Throughout this document, values are a machine-learned model's estimates of what the named functional would produce, not calculations or measurements. Some random noise has been added.

At the surrogate DFT-HSE06 level, the total complex binding energy (summed formation energies of the neutral constituents minus that of the neutral cluster) for the BS2V cluster in diamond cubic Si is 5.9 eV.
Note that the surrogate DFT-HSE06 binding energy (positive if they attract) (between neutral defects) for a Hf–Se defect pair (Hf_Si–Se_Si) in diamond cubic silicon is 1.27 eV.
This section concerns the defect in α-germanium made by adding an extra H atom between lattice sites to a dopant-vacancy complex of composition P4V (remark: all defects neutral), whose interstitial-to-cluster binding energy in surrogate DFT-HSE06 is about 2.1 eV.
Here the binding energy E$_{b}$ (energy cost of separating the pair) for neutral pair from neutral constituents for Al on a lattice site neighboring vanadium on a lattice site in Ge is given by surrogate DFT-HSE06 as 0.4 eV.
Property: binding energy (positive if they attract) (between neutral defects); system: the magnesium-cadmium pair (Mg_Si–Cd_Si) in Si-I; surrogate DFT-HSE06 value: 1.6 eV.
Going by surrogate DFT-HSE06, the trap binding energy (last interstitial only, all species neutral, positive if trapped) for an interstitial Ti atom added to the dopant-decorated vacancy TeV in diamond cubic Si should be 2.9 eV.
Based on surrogate DFT-HSE06, the binding energy of the complex for neutral pair from neutral constituents (positive = bound) for the As_Ge–Cu_i pair in Ge (germanium) is estimated at 0.0 eV.
